Estimated by a model fitted to DFT

estimated HSE06 predicts that Lu substituting for Hf paired with a N interstitial in monoclinic HfO2 (remark: shallow levels aren't counted) has a ε(+2/+1) above the valence band maximum of 1.25 eV.
surrogate HSE06 gives the Sn-on-Al substitution adjacent to Hf substituting for Al in α-Al2O3 (remark: shallow levels aren't counted) a thermodynamic +2/0 level above the valence band of 4.84 eV.
ML-predicted HSE06 predicts that Ni at a site normally held by Al next to the O interstitial in wurtzite AlN (remark: shallow levels aren't counted) has a position of the -3/-4 level above the VBM of 5.45 eV.